crystal, space group, method, result
C4H10ClBrO3, P2/m, ML-r2SCAN+rVV10 shifted to the HSE06 gap, constringence 54.3
tetragonal Sc3Cr2C6N3, "P4/mmm, #123", ML-DFT (r2SCAN), interband imaginary permittivity ε″ at 1.5 eV 11.6